Machine-learning estimates, not calculations

Within surrogate r2SCAN+rVV10, Rh(111) on RuGa2(001) (remark: this method failed a lab check: work of separation) is found to have a work of separation of 4.7 J/m².